- GeP2S6 (0001) [R3]: ML-r²SCAN+rVV10 ionization potential 6.41 eV